These calculated values have been blurred a little, so none is exact

Compound & Symmetry & System & Theory & Result \\
\hline
baddeleyite-type HfO$_2$ & - & Ti–Zr complex (Ti$_{\mathrm{Hf}}$–Zr$_{\mathrm{Hf}}$) & approximate HSE & (1−/2−) level relative to the valence band maximum 4.54 eV \\
2H-AlN & - & S–Si complex (S$_{\mathrm{N}}$–Si$_{\mathrm{Al}}$) & approximate HSE & (1+/0) level relative to the valence band maximum 3.83 eV \\
α-quartz GeO$_2$ & P3$_1$21 & Al-on-Ge substitution (Al$_{\mathrm{Ge}}$) & approximate HSE & (1+/0) level relative to the valence band maximum 0.87 eV \\
zircon-type HfSiO$_4$ & - & F–N complex (F$_{\mathrm{O}}$–N$_{\mathrm{O}}$) & approximate HSE & (3+/2+) level relative to the valence band maximum 0.63 eV \\